Estimates for ideal, clean interfaces

| Compound | Method | Remark | Ideal work of separation [J/m2] |
|---|---|---|---|
| Im-3m Fe(100) on P63/mmc Ti3Al(10-10) | estimated r2SCAN+rVV10 | - | 4.76 |
| NiSi(111)/LiPd(10-10) | estimated r2SCAN+rVV10 | - | 3.33 |
| Cr(100)/Cs(111) | estimated r2SCAN+rVV10 | - | 0.49 |
| R-3m Y2C(10-14) on Pm-3m Sr3BiN(110) | estimated r2SCAN+rVV10 | this method failed a lab check: work of separation | 0.69 |